At the ML-r2SCAN+rVV10 with HSE06 band edges level, Pm-3m ScRh3(111) on I-42m Cu2CdSiTe4(110) (remark: this method failed a lab check) shows an electron barrier height of 0.59 eV.
At the ML-r2SCAN+rVV10 with HSE06 band edges level, a tetragonal SrNb₄O₆(001)/monoclinic B₄C(010) Schottky contact (remark: this method failed a lab check) shows an electron barrier height of 2.25 eV.
According to ML-r2SCAN+rVV10 with HSE06 band edges, Fm-3m Au(111) on P3121 GeO2(10-10), fit 4 (remark: this method failed a lab check) has an electron barrier height of 2.47 eV.
According to ML-r2SCAN+rVV10 with HSE06 band edges, a rock-salt NbN(100)/orthorhombic SrSnO₃(101) Schottky contact, coincidence cell 2 (remark: this method failed a lab check) has an electron barrier height of -0.18 eV.
According to ML-r2SCAN+rVV10 with HSE06 band edges, a monoclinic CuAl(112̄)/hexagonal Si₃N₄(101̄0) Schottky contact (remark: this method failed a lab check) has an electron barrier height of 3.54 eV.
According to ML-r2SCAN+rVV10 with HSE06 band edges, a D8m W₅Si₃(110)/monoclinic InGa₃N₄(010) [wurtzite (11-20)] Schottky contact (remark: this method failed a lab check) has an electron barrier height of 0.18 eV.
According to ML-r2SCAN+rVV10 with HSE06 band edges, Fm-3m Pt(100) on C2/c ZrMo2O8(001) (remark: this method failed a lab check) has an electron barrier height of 0.77 eV.
According to ML-r2SCAN+rVV10 with HSE06 band edges, I4/mmm In(001) on R32 Ga7Te10(01-12) (remark: this method failed a lab check) has an electron barrier height of 0.86 eV.
According to ML-r2SCAN+rVV10 with HSE06 band edges, a B2 TmTl(100)/scheelite HfGeO₄(112) Schottky contact (remark: this method failed a lab check; 4f levels left out) has an electron barrier height of 1.49 eV.
According to ML-r2SCAN+rVV10 with HSE06 band edges, a face-centered cubic Pt(111)/trigonal SrMg₂As₂(101̄1) Schottky contact (remark: this method failed a lab check) has an electron barrier height of 0.84 eV.
At the ML-r2SCAN+rVV10 with HSE06 band edges level, a rhombohedral Bi(0001)/monoclinic GaTe(201̄) Schottky contact (remark: this method failed a lab check) shows an electron barrier height of 0.63 eV.
According to ML-r2SCAN+rVV10 with HSE06 band edges, a hexagonal Cr₂AlC(0001)/cubic Sc₂O₃(110) Schottky contact (remark: this method failed a lab check) has an electron barrier height of 1.52 eV.